Formula  Space group  Case  Method  Surface formation energy [J/m2]
YMgP  No. 194  (0001) surface  ML-r2SCAN  0.90
Mg₂ZnAl₃  No. 166  (0001) surface  ML-r2SCAN  0.80
C₈AgCd₂  No. 12  (511̄) surface  ML-r2SCAN  0.47
YPt4Ag  F-43m  (100) surface  ML-r²SCAN+rVV10  1.94
Ti₃SiTe₆  No. 146  (0001) surface  ML-r2SCAN  0.04
La₇Bi₂SbN₂  No. 139  (116) surface  ML-r²SCAN+rVV10  0.89
Fe₅Re₃TcAu₂  No. 20  (110) surface  ML-r2SCAN  2.11
Ba₅Sc₂Ru₂O₁₃  No. 63  (010) surface  ML-r2SCAN  0.62
MgFeO(PO4)  Cc  (100) surface  ML-r²SCAN+U  0.89
Y6Mn3Ga2MoC6  P3m1  (10-13) surface  ML-r2SCAN  1.51
Zr3Al3N  Fd-3m  (311) surface  ML-r2SCAN  1.84
Co₂VIn  No. 123  (001) surface  ML-r2SCAN  1.47
NaLi₂Bi₃O₉  No. 2  (011) surface  ML-r2SCAN  0.69
CuS  No. 194  (112̄0) surface  ML-r2SCAN  0.41
AgCd₂AlS₄  No. 31  (010) surface  ML-r²SCAN+rVV10  0.48
LaHgO4  C2/c  (021) surface  ML-r2SCAN  0.51